Calculated results with some random noise added

Crystal & Space group & System & Theory & Remark & Result \\
\hline
monoclinic HfO2 & - & substitutional W on the Hf site and Lu substituting for Hf on neighbouring sites & approximate HSE06 & - & reaction energy gain for Lu_Hf(-1) + W_Hf(+1) → Lu_Hf–W_Hf(0) 0.26 eV \\
α-quartz SiO2 & - & copper interstitial beside carbon at a silicon site & approximate HSE06 & C_Si–Cu_i can rearrange into a lower defect & binding energy (positive if they attract) (C_Si(0) + Cu_i(+2) → C_Si–Cu_i(+2)) 0.69 eV \\
wurtzite AlN & - & Ca_Al substitutional defect as a nearest neighbour of Be on the Al sublattice & approximate HSE06 & - & energy gain upon Be_Al(-1) + Ca_Al(-1) → Be_Al–Ca_Al(-2) -0.36 eV \\
monoclinic ZrO2 & - & one Y atom in place of a host Zr atom and Cl substituting for O side by side & approximate HSE06 & - & binding energy for Cl_O(0) + Y_Zr(-1) → Cl_O–Y_Zr(-1) 0.4 eV \\
zinc-blende SiC & - & N on C's site next to P on Si's site & approximate HSE06 & - & equilibrium binding energy at the conduction band's bottom -0.11 eV \\
diamond cubic Si & Fd-3m & Te at a Si site next to an O atom at an interstitial site & approximate HSE06 & - & neutral-state association energy 0.59 eV \\